Learned estimates of DFT results (not first-principles results).

Compound & Space group & Case & Functional & Depth of the deepest CTL from the closest band edge [eV] \\
\hline
(NH4)3CsPb4Cl12 & P-1 & S on Cl's site & ML-r2SCAN+rVV10, against HSE06's band edges & 1.29 \\
MnBr2 & Pnma & interstitial H & ML-r2SCAN+rVV10, against HSE06's band edges & 2.04 \\
triclinic LaGa$_{3}$O$_{6}$ & P$\bar{1}$ & interstitial Ni & ML-r2SCAN, against HSE06's band edges & 2.02 \\
orthorhombic ordered MgTe$_{0.75}$S$_{0.25}$ & Pmm2 & Al-for-Te substitution & ML-r2SCAN+rVV10, against HSE06's band edges & 1.25 \\
BaTiO3 & Amm2 & interstitial Fe & ML-r2SCAN, against HSE06's band edges & 1.43 \\
orthorhombic Sr$_{3}$SnO$_{4}$ & Cmmm & F-for-O substitution & ML-r2SCAN+rVV10, against HSE06's band edges & 0.75 \\
orthorhombic GeS$_{2}$ & Ibam & Sb-for-S substitution & ML-r2SCAN+rVV10, against HSE06's band edges & 1.13 \\
Bi7Ta3O18 & P1 & interstitial K & ML-r2SCAN, against HSE06's band edges & 0.67 \\
monoclinic Mg$_{2}$ZnS$_{3}$ & Cc & C-for-S substitution & ML-r2SCAN, against HSE06's band edges & 1.77 \\
monoclinic ScTa$_{3}$N$_{6}$ & P2$_{1}$/m & N self-interstitial & ML-r2SCAN, against HSE06's band edges & 0.491 \\
Ba2TiO4 & P21/c & interstitial Na & ML-r2SCAN, against HSE06's band edges & 1.06 \\
orthorhombic Ti$_{3}$GeO$_{8}$ & Immm & interstitial P & ML-r2SCAN, against HSE06's band edges & 0.67 \\
rhombohedral RbNi$_{2}$AlO$_{6}$ & R$\bar{3}$ & vanadium-for-Ni substitution & ML-r2SCAN, against HSE06's band edges & 1.06 \\
tetragonal Ti$_{2}$SiO$_{6}$ & P4$_{2}$/mnm & interstitial S & ML-r2SCAN, against HSE06's band edges & 1.32 \\
tetragonal ZnIn$_{2}$SnP$_{4}$ & I$\bar{4}$2m & Pd-for-In substitution & ML-r2SCAN, against HSE06's band edges & 0.67 \\
monoclinic Y$_{3}$MoN$_{5}$ & P2$_{1}$/c & interstitial H & ML-r2SCAN, against HSE06's band edges & 0.404 \\